Estimates for ideal, clean interfaces

ML-r²SCAN+rVV10 run on film of tetragonal Zr3Te(100) on cubic Ir(110) finished: work of separation W_sep = 5.22 J m⁻²
ML-r²SCAN+rVV10 run on film of trigonal TiTe2(0001) on rhombohedral Y2C(0001) finished: work of separation W_sep = 2.49 J m⁻²
ML-r²SCAN+rVV10 run on I4/mmm Pt2Si(100) on P63/mmc Ho(0001) finished: work of separation W_sep = 4.1 J m⁻²
ML-r²SCAN+rVV10 run on film of rhombohedral Bi2Te2S(0001) on trigonal Ag2BaS2(0001) finished: work of separation W_sep = 0.57 J m⁻²
ML-r²SCAN+rVV10 run on I4/m Zr5Te4(100) on Pnma Cr3C(011) finished: work of separation W_sep = 2.12 J m⁻²
ML-r²SCAN+rVV10 run on Pm-3m CoAl(111) on Fm-3m Ni(111) finished: work of separation W_sep = 4.25 J m⁻²
ML-r²SCAN+rVV10 run on Rh(111) on ZrSi2(001) (C49 structure) (remark: this method has passed no lab check, and failed one on pairs that react) finished: work of separation W_sep = 4.49 J m⁻²
ML-r²SCAN+rVV10 run on film of orthorhombic PtGe(001) on cubic CoAl(100) finished: work of separation W_sep = 4.17 J m⁻²
ML-r²SCAN+rVV10 run on film of trigonal Co2AlSi2(0001) on cubic GaP(111)A (remark: this method failed a lab check: work of separation) finished: work of separation W_sep = 1.74 J m⁻²
ML-r²SCAN+rVV10 run on film of hexagonal Zr3Al3C5(0001) on hexagonal MoSe2(0001) (remark: this method failed a lab check: work of separation) finished: work of separation W_sep = 1.5 J m⁻²
ML-r²SCAN+rVV10 run on film of TiO2(112) (I4_1/amd) on tetragonal BaSrTi2O6(110) [perovskite (100)] finished: work of separation W_sep = 1.62 J m⁻²
ML-r²SCAN+rVV10 run on film of orthorhombic InS(100) on orthorhombic GeSe(100) finished: work of separation W_sep = 0.21 J m⁻²
ML-r²SCAN+rVV10 run on film of body-centered tetragonal Pa(110) on hexagonal NiSb(10-10) finished: work of separation W_sep = 2.88 J m⁻²
ML-r²SCAN+rVV10 run on Im-3m W(110) on P-4m2 InGaSb2(100) [zincblende (110)] (remark: this method failed a lab check: work of separation) finished: work of separation W_sep = 2.58 J m⁻²
ML-r²SCAN+rVV10 run on Pnma TiB(001) on P-6m2 ZrTe(10-10) finished: work of separation W_sep = 1.56 J m⁻²
ML-r²SCAN+rVV10 run on film of hexagonal Mg(0001) on SiC(111)B (F-43m) (remark: this method failed a lab check: work of separation) finished: work of separation W_sep = 2.93 J m⁻²